Calculated results with some random noise added

The carbon-nitrogen pair (C_O–N_O) in β-gallium(III) oxide (space group C2/m) was studied in approximate HSE06, where its transition level ε(1+/1-) measured from the VBM equals 2.71 eV. The oxygen-vacancy pair (O_P–V_P) in zinc-blende gallium phosphide (space group F-43m) was studied in approximate HSE06 (remark: the host may rearrange around O_P–v_P(0); O_P–v_P(-1) can rearrange into a lower defect; the host may rearrange around O_P–v_P(-1); O_P–v_P can rearrange into a lower defect), where its transition level ε(0/1-) measured from the VBM equals 1.21 eV. Within approximate HSE06, the nitrogen-hydrogen pair (N_O–H_i) in monoclinic hafnia (remark: the host may rearrange around N_O–H_i(+5); N_O–H_i(+5) may not be converged) is found to have a transition level ε(5+/2+) measured from the VBM of 1.14 eV. The cadmium vacancy (V_Cd) in zinc-blende cadmium telluride (space group F-43m) was studied in approximate HSE06, where its transition level ε(0/2-) measured from the VBM equals 0.97 eV. Within approximate HSE06, Mg on Ti's site next to a vacancy of O in tetragonal SrTiO3 (space group I4/mcm) (remark: sensitive to the host's soft mode; the perfect host can distort, which the reference lacks; the host may rearrange around Mg_Ti–v_O(+2)) is found to have a transition level ε(2+/0) measured from the VBM of 0.35 eV. Within approximate HSE06, the magnesium-phosphorus pair (Mg_Si–P_C) in 4H-silicon carbide (space group P6_3mc) is found to have a transition level ε(2+/1+) measured from the VBM of -0.41 eV. Within approximate HSE06, the aluminum-aluminum pair (Al_Sc–Al_Sc) in cubic scandia is found to have a transition level ε(0/1-) measured from the VBM of 5.28 eV. The indium-vacancy pair (In_Ge–V_Ge) in germanium-I was studied in approximate HSE06, where its transition level ε(1-/2-) measured from the VBM equals 0.46 eV. Ti on Al's site next to Zn on Al's site in α-Al2O3 (space group R-3c) was studied in approximate HSE06, where its transition level ε(2+/1+) measured from the VBM equals 0.05 eV. The silicon-vacancy pair (Si_Al–V_N) in wurtzite aluminum nitride (space group P6_3mc) was studied in approximate HSE06, where its transition level ε(1+/0) measured from the VBM equals 3.71 eV. Y on Zr's site in monoclinic ZrO2 (space group P21/c) was studied in approximate HSE06, where its transition level ε(0/1-) measured from the VBM equals 0.54 eV. Al on Si's site next to a vacancy of N in β-Si3N4 (space group P63/m) was studied in approximate HSE06 (remark: at or just beyond a band edge in HSE06), where its transition level ε(2-/3-) measured from the VBM equals 5.56 eV. Within approximate HSE06, a phosphorus-for-germanium substitution (P_Ge) in α-quartz germania (space group P3_121) (remark: the host may rearrange around P_Ge(-1)) is found to have a transition level ε(1+/1-) measured from the VBM of 5.47 eV. Within approximate HSE06, the vacancy-vacancy pair (V_O–V_O) in ordered Hf0.5Zr0.5O2 (space group Pc) (an ordered alloy) is found to have a transition level ε(4+/2+) measured from the VBM of 3.55 eV. Be on In's site next to Be on In's site in zinc-blende InP (space group F-43m) was studied in approximate HSE06 (remark: the host may rearrange around Be_In–Be_In(0)), where its transition level ε(0/2-) measured from the VBM equals 1.01 eV. The carbon-zinc pair (C_Si–Zn_Si) in diamond cubic silicon (space group Fd-3m) was studied in approximate HSE06, where its transition level ε(0/1-) measured from the VBM equals 0.48 eV. Within approximate HSE06, the gallium-vacancy pair (Ga_Mg–V_Mg) in rock-salt magnesium oxide is found to have a transition level ε(1+/0) measured from the VBM of 0.48 eV. Within approximate HSE06, a nitrogen-for-oxygen substitution (N_O) in cubic yttria (space group Ia-3) is found to have a transition level ε(0/1-) measured from the VBM of 3.11 eV. The lithium-silicon pair (Li_Ga–Si_Ga) in hexagonal gallium nitride was studied in approximate HSE06, where its transition level ε(1+/0) measured from the VBM equals 0.27 eV. Within approximate HSE06, the aluminum-oxygen pair (Al_Si–O_N) in sinoite (disilicon dinitride oxide) is found to have a transition level ε(1+/0) measured from the VBM of 0 eV. Within approximate HSE06, C on N's site next to C on N's site in h-BN (space group P63/mmc) is found to have a transition level ε(0/1-) measured from the VBM of 2.72 eV. Within approximate HSE06, a vacancy of La next to interstitial H in rhombohedral LaAlO3 (space group R-3c) (remark: v_La–H_i(-4) is lower with its parts further apart; at or just beyond a band edge in HSE06) is found to have a transition level ε(2-/4-) measured from the VBM of 5.11 eV. Within approximate HSE06, the potassium-vacancy pair (K_Sn–V_O) in alpha-tin monoxide (remark: at or just beyond a band edge in HSE06) is found to have a transition level ε(1+/1-) measured from the VBM of 0.38 eV. Within approximate HSE06, N on O's site next to N on O's site in hexagonal La2O3 (space group P-3m1) (remark: a level of N_O–N_O may be missing) is found to have a transition level ε(2+/2-) measured from the VBM of 2.79 eV. The nitrogen-zirconium pair (N_O–Zr_Si) in alpha-quartz silica was studied in approximate HSE06, where its transition level ε(0/1-) measured from the VBM equals 3.75 eV. Within approximate HSE06, the lithium-vacancy pair (Li_Zn–V_Zn) in wurtzite zinc oxide (space group P6_3mc) (remark: Li_Zn–v_Zn(+1) can rearrange into a lower defect) is found to have a transition level ε(1+/0) measured from the VBM of 0.51 eV. The vacancy-vacancy pair (V_W–V_W) in 2H-tungsten diselenide (space group P6_3/mmc) was studied in approximate HSE06 (remark: the host may rearrange around v_W–v_W(-1)), where its transition level ε(1-/2-) measured from the VBM equals 1.14 eV. The arsenic-arsenic pair (As_B–As_B) in cubic boron arsenide (space group F-43m) was studied in approximate HSE06, where its transition level ε(3+/2+) measured from the VBM equals 0.64 eV. The phosphorus-titanium pair (P_Si–Ti_Hf) in hafnium silicate (space group I4_1/amd) was studied in approximate HSE06, where its transition level ε(0/1-) measured from the VBM equals 5.74 eV. The boron-vacancy pair (B_Be–V_Be) in wurtzite beryllium oxide (space group P6_3mc) was studied in approximate HSE06, where its transition level ε(1+/0) measured from the VBM equals 1.25 eV. Within approximate HSE06, the selenium-vacancy pair (Se_S–V_Mo) in 2H-molybdenum disulphide (remark: Se_S–v_Mo(-3) may not be converged) is found to have a transition level ε(2-/3-) measured from the VBM of 1.12 eV.